These calculated values have been blurred a little, so none is exact

Task: estimate the approximate HSE06 result for W on Hf's site in monoclinic HfO2.
Answer: thermodynamic +1/0 level above the valence band 2.9 eV